* Si0.0625Ge0.875Sn0.0625/Si0.15625Ge0.84375 on Si0.75Ge0.25(001): ML-HSE06 + spin-orbit coupling (remark: this method failed a lab check) conduction band offset Ec(Si₀.₁₅₆₂₅Ge₀.₈₄₃₇₅) − Ec(Si₀.₀₆₂₅Ge₀.₈₇₅Sn₀.₀₆₂₅) 0.00 eV
* Zn₀.₂₅Mg₀.₇₅S₀.₁₈₇₅Se₀.₈₁₂₅/In₀.₆₂₅Al₀.₁₂₅Ga₀.₂₅P heterostructure on a (001) GaAs substrate: ML-HSE06 + spin-orbit coupling (remark: this method failed a lab check) conduction band offset Ec(In₀.₆₂₅Al₀.₁₂₅Ga₀.₂₅P) − Ec(Zn₀.₂₅Mg₀.₇₅S₀.₁₈₇₅Se₀.₈₁₂₅) -0.20 eV
* Al₀.₆₈₇₅Ga₀.₃₁₂₅As₀.₅P₀.₅/AlₓGa₁₋ₓAs (x = 0.375) heterostructure on a (001) GaAs substrate: ML-HSE06 + spin-orbit coupling (remark: this method failed a lab check) conduction band offset Ec(Al₀.₃₇₅Ga₀.₆₂₅As) − Ec(Al₀.₆₈₇₅Ga₀.₃₁₂₅As₀.₅P₀.₅) 0.28 eV
* AlₓGa₁₋ₓSb (x = 0.125)/InₓAl₁₋ₓAs (x = 0.75) heterostructure on a (001) In₀.₇₅Al₀.₂₅As substrate: ML-HSE06 + spin-orbit coupling (remark: this method failed a lab check) conduction band offset Ec(In₀.₇₅Al₀.₂₅As) − Ec(Al₀.₁₂₅Ga₀.₈₇₅Sb) -0.75 eV